Surrogate-model predictions

Within estimated r²SCAN+rVV10, the cubic TiTc(110)/cubic Ti2C(100) interface is found to have a work of separation of 4.02 J/m².